crystal	space group	theory	E$_g$^dir − E$_g$ (DD-r2SCANH) [eV]
Ca3SrS4	Pmmm	ML-DD-r²SCANH with spin-orbit coupling	0.067
potassium tellurate(IV)	No. 50	ML-DD-r²SCANH with spin-orbit coupling	0.055